Neural-network predictions for possibly hypothetical materials (not calculations):

RhMn5 (space group I4/mcm); ML-DFT (r2SCAN); reflectance (450 nm) 52.0 %
IrBS2 (space group Amm2); ML-DFT (r2SCAN); reflectance (450 nm) 34.9 %